Compound & Symmetry & System & Theory & Result \\
\hline
Ag3Zn2Ga & Cmcm & - & ML-r2SCAN meta-GGA & imaginary dielectric function ε_2 (interband only) at 5 eV 3.12 \\
MgMnGaBiO6 & P2_1/c & - & ML-r2SCAN+U & largest magnetic moment from the spin density integrated over an atomic sphere 2.61 Bohr magnetons \\
Nd2Sr3Sb4S12 & P-1 & - & ML-r2SCAN meta-GGA & theoretical density 4.23 g/cm3 \\
Rb3BiTe3 & P2_13 & at 300 K & ML-r2SCAN+rVV10 & median phonon MFP for thermal transport 12.5 nm \\